## Ba0.5Ca0.5Sn0.5Ti0.5O3–Bi0.5La0.5GaO3 heterointerface, strained to PrScO3 (001)
an ML model of a dielectric-dependent hybrid+SOC results
remark: this method failed a lab check
valence band discontinuity ΔE_v (positive if higher in the first layer): -0.94 eV

## CsRa3TaO6 (R-3c, no. 167)
ML-r2SCAN results
estimated bandgap energy: 3.41 eV